ML estimates for real and hypothetical materials (not simulated directly).

Q: What does ML-r2SCAN+rVV10 give for AgMg(110) on ReO3(110) (rhenium trioxide structure) (remark: this method failed a lab check)?
A: The work of separation W_sep is 1.84 J/m^2.

Q: What does ML-r2SCAN+rVV10 give for Mg(0001) on Sc-ended ScB2(0001) (aluminium diboride structure) (remark: this method failed a lab check)?
A: The work of separation W_sep is 1.92 J/m^2.

Task: estimate the ML-r2SCAN+rVV10 result for the niobium monoxide-type NbO (110)/Ni (001) interface (remark: this method failed a lab check).
Answer: work of separation W_sep 3.51 J/m^2

Q: What does ML-r2SCAN+rVV10 give for the anti-rutile-type Ti₂N (110)/Pd (001) interface (remark: this method failed a lab check)?
A: The work of separation W_sep is 4.47 J/m^2.

Task: estimate the ML-r2SCAN+rVV10 result for the rhombohedral trifluoride-type AlF₃ (011̄2)/Mg (0001) interface (remark: this method failed a lab check).
Answer: work of separation W_sep 0.57 J/m^2

Q: What does ML-r2SCAN+rVV10 give for the Ti-terminated 211 MAX-type Ti₂SC (0001)/Sb (0001) interface (remark: this method failed a lab check)?
A: The work of separation W_sep is 2.19 J/m^2.

Q: What does ML-r2SCAN+rVV10 give for the orthorhombic perovskite-type LaScO₃ (100)/Al (111) interface (remark: this method failed a lab check)?
A: The work of separation W_sep is 1.28 J/m^2.

Q: What does ML-r2SCAN+rVV10 give for the molybdenum disilicide-type MoSi₂ (001)/TiAl (101) interface (remark: this method failed a lab check)?
A: The work of separation W_sep is 3.67 J/m^2.